Estimates, from a fitted model

# ML-estimated enthalpy of formation [eV/at.]; ML-estimated average atomic volume [Å³ per atom]
KNpIn$_{8}$Au$_{9}$: -0.32 21.6
Th$_{0.02}$Y$_{2.98}$Co$_{5}$O$_{12}$: -2.37 10.80
Th$_{0.95}$Nd$_{0.05}$Rh$_{3}$: -0.63 17.62
SrPuO$_{3}$: -3.45 15.48
Pu3Ni (Cmcm): -0.25 22.9
Cr$_{0.8}$U$_{0.2}$As$_{0.97}$: -0.47 16.97
Ca3Th4Zn6S2N10: -1.23 15.40
K$_{2}$NaPuCl$_{6}$: -2.32 29.6
Np$_{2}$S$_{5}$: -1.55 20.9